Machine-learning estimates, not calculations

The 1NN complex of the P_O substitutional defect with As substituting for Ga in beta-Ga2O3 (space group C2/m) was studied in estimated HSE06, where its binding energy for E_F pinned at mid-gap equals 0.94 eV.
Within ML-estimated HSE06, Cu in place of one Hf atom paired with interstitial O in polar orthorhombic HfO2 (space group Pca21) is found to have a binding energy associated with Cu_Hf(0) + O_i(0) → Cu_Hf–O_i(0) of 1.54 eV.
Within ML-HSE06, the nearest-neighbour pair of interstitial Li and Ti on the Al sublattice in w-AlN is found to have a binding energy (positive if they attract) (Fermi level at mid-gap) of -0.47 eV.
The Mg interstitial, q = 0 in 4H-SiC was studied in ML-predicted HSE06, where its hopping barrier for long-range diffusion equals 2.18 eV.
A vacancy of O next to interstitial F in MgO (space group Fm-3m) was studied in ML-estimated HSE06, where its binding energy of the pair in charge state -1 equals 0.75 eV.
N on As's site next to interstitial C in cubic BAs (space group F-43m) was studied in surrogate HSE06, where its binding energy when E_F lies at the valence band's top equals 1.83 eV.
Within surrogate HSE06, Ge on In's site next to Na on In's site in bixbyite In2O3 (remark: shallow levels aren't counted) is found to have a location of ε(0/-1) above the valence band edge of 0.82 eV.
Within ML-estimated r2SCAN, interstitially diffusing Pd with charge +1 in SiGe, ordered as zinc blende (the real alloy is random) is found to have an activation energy for migration of 0.32 eV.
Fe on Si's site next to Sn on Si's site in α-quartz SiO2 was studied in estimated HSE06, where its binding energy (positive if they attract) (Fe_Si(0) + Sn_Si(0) → Fe_Si–Sn_Si(0)) equals 0.18 eV.
Within surrogate HSE06, the Se_N-Mn_i pair in β-Si3N4 (space group P63/m) is found to have a Fermi-level-dependent binding energy at mid-gap of 0.06 eV.
Within surrogate HSE06, an extra, interstitial Mn atom next to an O atom at an interstitial site in wurtzite GaN (remark: shallow levels aren't counted) is found to have a thermodynamic 0/-1 level above the valence band of 2.68 eV.
Within ML-estimated HSE06, a complex of gallium at an aluminum site and substitutional strontium on the aluminum sublattice in alpha-Al2O3 is found to have a binding energy (Fermi level at the conduction band's bottom) of -0.48 eV.
A single C atom replacing O directly beside the Zr-on-Y substitution in cubic Y2O3 was studied in surrogate HSE06 (remark: shallow levels aren't counted), where its +1/0 level below the conduction band minimum equals 2.63 eV.
Within ML-HSE06, interstitial Br atoms, q = +1 in SnO (space group P4/nmm) (tetragonal) is found to have a migration barrier of 0.86 eV.
Within ML-predicted r2SCAN, Hf migration by the interstitial mechanism in GaAs (space group F-43m) (zinc-blende, charge 0) is found to have a hopping barrier for long-range diffusion of 1.66 eV.
The P_Si-Re_Si complex in hafnon (HfSiO4) was studied in ML-predicted HSE06, where its fixed-charge binding energy (q = +4) equals -1.02 eV.
A nearest-neighbor pair of a nitrogen interstitial and indium on the zirconium site in monoclinic ZrO2 (space group P21/c) was studied in ML-predicted HSE06, where its fixed-charge binding energy for In_Zr(-1) + N_i(+1) → In_Zr–N_i(0) equals 0.54 eV.
The V_Si-Fe_i pair in orthorhombic Si2N2O was studied in ML-estimated HSE06, where its binding energy (attraction positive) for v_Si(-2) + Fe_i(+1) → v_Si–Fe_i(-1) equals 4.59 eV.
Within ML-HSE06, the nearest-neighbour pair of N at an interstitial site and a single Si vacancy in Si-I is found to have a binding energy (positive if they attract) (between neutral defects) of 2.83 eV.
Na substituting for C next to a Zr_C substitution in C (space group Fd-3m) was studied in estimated HSE06, where its binding energy (positive if they attract) (Na_C(-3) + Zr_C(0) → Na_C–Zr_C(-3)) equals 1.91 eV.
The Zn_O-Co_i pair in wurtzite ZnO was studied in ML-estimated HSE06, where its binding energy of the +5 complex equals -1.2 eV.
Within ML-predicted HSE06, Sb_i in charge state +1 in bulk 2H-MoS2 is found to have an activation energy for migration of 0.88 eV.
The Sc_Al substitutional defect adjacent to the H_i defect in rhombohedral LaAlO3 (space group R-3c) was studied in surrogate HSE06 (remark: shallow levels aren't counted), where its energy of the +2/+1 transition above the valence band top equals 0.09 eV.
Sr in place of one Hf atom paired with a Li_i interstitial in HfZrO4 (space group Pc) (an ordered alloy) was studied in ML-HSE06 (remark: shallow levels aren't counted), where its depth of the -1/-3 level below the CBM equals 0.19 eV.